Estimated by a model fitted to DFT

1. α-quartz SiO2, Li on Si's site next to Zr on Si's site: ML-predicted HSE06 (remark: shallow levels aren't counted) transition level above valence band (0/-1) 2.07 eV
2. zinc-blende InP (space group F-43m), As on In's site next to N on P's site: ML-HSE06 (remark: shallow levels aren't counted) transition level above valence band (+1/0) 0.57 eV
3. zinc-blende GaAs (space group F-43m), Ti_Ga-Ga_i pair: ML-predicted HSE06 (remark: shallow levels aren't counted) +3/+2 thermodynamic level (from VBM) 0.28 eV
4. orthorhombic Si2N2O, Ga on Si's site next to a vacancy of Si: ML-predicted HSE06 (remark: shallow levels aren't counted) +1/0 ionization level above the VBM 0.86 eV
5. zinc-blende SiGe (space group F-43m), Bi on Si's site next to S on Si's site, an ordered alloy: surrogate HSE06 (remark: shallow levels aren't counted) E(+2/+1) − E_VBM 0.32 eV
6. zircon-type ZrSiO4, nearest-neighbor pair of Sr substituting for Zr and Ca on the Si site: ML-predicted HSE06 (remark: shallow levels aren't counted) -2/-3 ionization level above the VBM 2.7 eV
7. hexagonal La2O3, F_i interstitial beside a Ga_La substitution: surrogate HSE06 (remark: shallow levels aren't counted) ε(0/-1) referenced to the valence band edge 1.04 eV
8. monoclinic HfO2, sodium substituting for hafnium next to a Li_i interstitial: ML-estimated HSE06 (remark: shallow levels aren't counted) +1/0 charge-state transition energy above the VBM 0.56 eV
9. hexagonal GaN, Ti_Ga-Li_i pair: ML-HSE06 (remark: shallow levels aren't counted) thermodynamic charge transition level (+2/+1) from the valence band 2.32 eV
10. monoclinic O₂Zr, native oxygen interstitial next to a vanadium interstitial: ML-estimated HSE06 hybrid DFT (remark: shallow levels aren't counted) transition level ε(−/2−) measured from the VBM 4.53 eV
11. alpha-Al2O3, complex of As in place of one Al atom and substitutional Be on the Al sublattice: ML-predicted HSE06 (remark: shallow levels aren't counted) thermodynamic -1/-3 level above the valence band 6.41 eV
12. cubic BN, Zn on B's site next to interstitial Ni: surrogate HSE06 (remark: shallow levels aren't counted) location of ε(0/-1) above the valence band edge 3.97 eV